1. Zn3CdSe4 (P-43m), Se on Cd's site, in the growth that favours it most: ML-r2SCAN+rVV10 with HSE06 band edges (remark: further charges may be stable) ΔE_f(q = +1) with the Fermi energy at the VBM 1.0 eV
2. BaPd2S4 (P21/m), As on S's site, in the growth that favours it most: ML-r2SCAN with HSE06 band edges (remark: further charges may be stable) ΔE_f(q = +1) with the Fermi energy at the VBM 0.6 eV
3. Y<sub>2</sub>O<sub>3</sub> (yttrium oxide) (P-3m1), Y-site Mn, Δμ at the growth limit of lowest defect ΔH<sub>f</sub>: ML-r2SCAN with HSE06 band edges (remark: further charges may be stable) ΔE_f(q = +1) with the Fermi energy at the VBM -0.6 eV
4. Y3SbO7 (P-1), Sn on Y's site, in the growth that favours it most: ML-r2SCAN with HSE06 band edges (remark: further charges may be stable) ΔE_f(q = +1) with the Fermi energy at the VBM -1.8 eV